Estimated by a model fitted to DFT

compound; symmetry; system; functional; result
zinc-blende GaAs; F-43m; Ba on Ga's site next to interstitial Cu; estimated HSE06; binding energy (Ba_{Ga}⁰ + Cuᵢ⁺ -> (Ba_{Ga}-Cuᵢ)⁺, energy cost of separating the pair) 0.41 eV
anatase TiO2; I41/amd; Si on O's site next to interstitial N; ML-predicted HSE06; binding energy (neutral defects, energy cost of separating the pair) 2.07 eV